According to ML-r²SCAN+rVV10, CrMn2O7 in P4/nmm has a largest atomic magnetic moment of 2.3 μ_B.